Recall that the ML-estimated highest optical phonon frequency of HgI₂STl₂ is 37 meV.